Surrogate-model predictions

Formula & Space group & Case & Theory & Remark & Result \\
\hline
zincblende CdTe & F-43m, cubic & Sr$_{Cd}$–Si$_{Cd}$ complex & ML-HSE06 & - & E$_{b}$ (positive means attraction) for Si$_{Cd}^{••}$ + Sr$_{Cd}^{×}$ → (Si$_{Cd}$–Sr$_{Cd}$)$^{••}$ 0.19 eV \\
A-La$_{2}$O$_{3}$ & - & C$_{La}$–Be$_{La}$ complex & ML-HSE06 & shallow levels aren't counted & (2-/0) CTL above the VBM 4.07 eV \\